## Ta2Fe2CsFrO6F6 [Imm2, no. 44]
ML-hybrid DFT (HSE06) results
predicted band gap: 4.00 eV